Machine-learning estimates for known or invented materials (not calculations)

ML-r²SCAN run on PtFeTi2Sb2 in I-42d, calculated at 300 K finished: phonon thermal conductivity of the isotopically pure crystal = 10.6 W/mK
ML-r²SCAN run on Ca3Si2P4 in P2_1/c, calculated at 300 K finished: phonon thermal conductivity of the isotopically pure crystal = 6.7 W/mK
ML-r²SCAN+rVV10 run on zinc thiogallate (ZnGa2S4) in Fd-3m, calculated at 300 K finished: phonon thermal conductivity of the isotopically pure crystal = 6.6 W/mK
ML-r²SCAN run on Ca2Sr7O9 in P2/m, calculated at 300 K finished: phonon thermal conductivity of the isotopically pure crystal = 5.1 W/mK
ML-r²SCAN run on Ba2LiB5O10 in P4_122, calculated at 300 K finished: phonon thermal conductivity of the isotopically pure crystal = 1.61 W/mK
ML-r²SCAN run on MoIn4Ca4BaO13 in R3m, calculated at 300 K finished: phonon thermal conductivity of the isotopically pure crystal = 3.4 W/mK
ML-r²SCAN run on InZnLaS4 in P-1, calculated at 300 K finished: phonon thermal conductivity of the isotopically pure crystal = 1.91 W/mK
ML-r²SCAN+rVV10 run on MgSn2As2 in Cmc2_1 finished: κL (avg., isotopically pure, 300 K, r2SCAN-BTE) = 2.21 W/mK
ML-r²SCAN run on GaSm3O6 in Pba2 finished: κL (avg., isotopically pure, 300 K, r2SCAN-BTE) = 3.9 W/mK
ML-r²SCAN+rVV10 run on ordered Ba0.2Sr0.8Te in C2/m, temperature: 300 finished: κL (avg., isotopically pure, 300 K, r2SCAN-BTE) = 5.9 W/mK
ML-r²SCAN+rVV10 run on SnGa2ZnAs4 in I-4, temperature: 300 finished: κL (avg., isotopically pure, 300 K, r2SCAN-BTE) = 22.2 W/mK
ML-r²SCAN+rVV10 run on CaIn2Se4 in R-3m, at 300 K finished: phonon thermal conductivity of the isotopically pure crystal = 5.9 W/mK